Estimated by a model fitted to DFT

| Compound | Space group | Case | Functional | Remark | Result |
|---|---|---|---|---|---|
| monoclinic ZrO2 | P21/c, #14 | Ge-on-Zr substitution adjacent to a Re-on-Zr substitution (Ge_Zr–Re_Zr) | ML-predicted hybrid DFT (HSE06) | - | binding energy (positive if they attract) (Ge_Zr(0) + Re_Zr(+2) → Ge_Zr–Re_Zr(+2)) 0.35 eV |
| HfO2 | Pca21 | W on Hf's site next to a vacancy of O | ML-estimated hybrid DFT (HSE06) | - | binding energy (positive if they attract) (W_Hf(-3) + v_O(-1) → W_Hf–v_O(-4)) 1.78 eV |
| HfZrO4 | Pc, #7 | F-on-O substitution adjacent to a Zn-on-Hf substitution (F_O–Zn_Hf), alloy with ordered site occupancy | ML-predicted hybrid DFT (HSE06) | shallow levels aren't counted | transition level above valence band (-1/-3) 5.24 eV |
| 3C-SiC | F-43m | In on C's site next to interstitial Cr | ML-predicted hybrid DFT (HSE06) | shallow levels aren't counted | transition level above valence band (+3/+2) 0.19 eV |